Estimates, from a fitted model

ML-estimated linear thermal expansion coefficient [10⁻⁶/K]
V<sub>5</sub>SiO<sub>2</sub> (space group I4/mcm, tetragonal): 10
Li4MoC3O11: 25
WEu<sub>3</sub>O<sub>6</sub>F<sub>3</sub>: 10
Pd<sub>2</sub>N<sub>2</sub>O: 7.7
calcium magnesium niobium oxide CaMgNb<sub>2</sub>O<sub>7</sub>: 9
Na<sub>3</sub>SiS<sub>3</sub> (space group P2<sub>1</sub>/c, monoclinic): 26
iridium rhodium platinum selenide Ir<sub>0.58</sub>Rh<sub>0.27</sub>Pt<sub>0.09</sub>Se<sub>2</sub>: 10
Sc<sub>0.74</sub>Yb<sub>0.26</sub>BO<sub>3</sub>: 4.5
GeTeC<sub>6</sub>O<sub>11</sub>: 20
Ti<sub>3</sub>Te<sub>3</sub>Pt<sub>2</sub>F<sub>26</sub>: 22
SrCs<sub>4</sub>Ge<sub>3</sub>Se<sub>9</sub>: 24
Mg4SF6: 15
cesium neodymium niobium sulfide CsNdNb<sub>2</sub>S<sub>7</sub>: 17
MnIn<sub>2</sub>B<sub>2</sub>Pt<sub>5</sub>: 10
TeN<sub>2</sub>: 24
Ba7AlSbBi6O20: 13
LuZr8Al2Si2Ge6: 10
Ba0.3234Pb0.0066Cd0.541Sr0.129F2: 19
VN2: 6.3
Ca<sub>5</sub>Sr<sub>10</sub>H<sub>3</sub>Cl<sub>3</sub>O<sub>15</sub>: 15
S0.01Te0.99: 28
bismuth platinum iron sulfide Bi<sub>2</sub>Pt<sub>2.4</sub>Fe<sub>0.6</sub>S<sub>2</sub> (space group I2<sub>1</sub>3, cubic): 11
Mg<sub>3</sub>In<sub>2</sub>Se<sub>6</sub> (space group Pnnm, orthorhombic): 10
lithium tin vanadium oxide Li<sub>2</sub>SnV<sub>2</sub>O<sub>7</sub>: 14
Ce-Ni compound CeNi<sub>13</sub>: 12
Ti<sub>2</sub>V<sub>2</sub>Si<sub>2</sub>Ni: 10
CaKYSe3: 16
GaHS<sub>6</sub>Se<sub>2</sub> (space group Pnma, orthorhombic): 22
B<sub>2</sub>PbO<sub>5</sub> (space group P2<sub>1</sub>/c, monoclinic): 7.6
lithium nickel manganese nitride Li<sub>0.6</sub>NiMn<sub>2.4</sub>N<sub>0.87</sub>: 14
lanthanum scandium nitride La<sub>0.81</sub>Sc<sub>0.19</sub>N: 10
Sn3Bi4O12: 7.4